Approximate values from a learned model for known or invented materials (not first-principles results)

When CrIrNi6 (I4/mmm) is calculated with ML-r2SCAN, the product of resistivity and electron mean free path along the least favourable axis is 9 ×10⁻¹⁶ Ω m².
We ran ML-r2SCAN on InMoTi2 (P4/mmm) and found that its product of resistivity and electron mean free path along the least favourable axis is 22 ×10⁻¹⁶ Ω m².
We ran ML-r2SCAN on OsPdPtRh (I-4m2) and found that its product of resistivity and electron mean free path along the least favourable axis is 9 ×10⁻¹⁶ Ω m².
When Co5Cr2Ti (Fmm2) is calculated with ML-r2SCAN, the product of resistivity and electron mean free path along the least favourable axis is 23 ×10⁻¹⁶ Ω m².